Formula & Space group & Theory & Cohesive energy [eV/atom] \\
\hline
Ru2Ge2O9 & P1 & ML-r²SCAN+rVV10 & 5.00 \\
CuAg5N3 & P6_3/mcm & ML-r2SCAN & 3.13 \\
RhBSn3 & C2/m & ML-r2SCAN & 4.39 \\
LiGaBr4 & Pnna & ML-r²SCAN+rVV10 & 2.98 \\
Sr5Ge2As3Rh8 & P1 & ML-r2SCAN & 4.56 \\
Ga5Ag2Ca & Immm & ML-r2SCAN & 2.91 \\
Ir4Mn3Sc & R-3m & ML-r2SCAN & 5.89 \\
Al2U3O12 & Pba2 & ML-r2SCAN & 6.63 \\